# Approximate values from a learned model for real and hypothetical materials (not calculations)

| crystal | symmetry | method | electronic polarisability [Å³ per formula unit] |
|---|---|---|---|
| Si(SO₃)₂ | #14 | ML-hybrid DFT (HSE06) | 10 |
| potassium tungsten oxide (K₂WO₄) | #62 | ML-hybrid DFT (HSE06) | 10 |
| Ac₂SiS₅N₂O₅ | #15 | ML-DFT (r2SCAN) | 35 |
| MnPdCl6 | R-3 | ML-hybrid DFT (HSE06) | 26 |
| cesium indium sulfide (CsIn₃S₅) | #12 | ML-hybrid DFT (HSE06) | 34 |
| Sr₂P₆O₁₁ | #1 | ML-DFT (r2SCAN) | 30 |
| Na₂Er₂B₂TeS₁₀ | #14 | ML-hybrid DFT (HSE06) | 48 |
| LaSc(GaO₃)₂ | #148 | ML-hybrid DFT (HSE06) | 14 |
| silver manganese gold oxide (AgMnAuO₄) | #74 | ML-hybrid DFT (HSE06) | 15 |
| rubidium silver oxide (Rb₂Ag₂O₃) | #12 | ML-hybrid DFT (HSE06) | 18 |
| TeBaO₃ | #14 | ML-hybrid DFT (HSE06) | 10 |
| calcium strontium oxide (Ca₃SrO₄) | #221 | ML-hybrid DFT (HSE06) | 12 |
| sodium indium molybdenum oxide (NaInMo₂O₈) | #15 | ML-DFT (r2SCAN) | 18 |
| GaBN₂ | #26 | ML-DFT (r2SCAN) | 4.6 |
| TiSnGeTe₂Se₅ | #2 | ML-r²SCAN and r²SCAN+rVV10 | 53 |
| Ca2BiInSe5 | Cmc21 | ML-hybrid DFT (HSE06) | 40 |